Machine-learning estimates, not calculations

| Crystal | Functional | Interfacial work of separation [J/m2] |
|---|---|---|
| NaLuS$_2$ (10-14) [R-3m] with a K$_2$Se$_3$ (010) [Cmc2$_1$] overlayer | ML-predicted r2SCAN+rVV10 | 0.5 |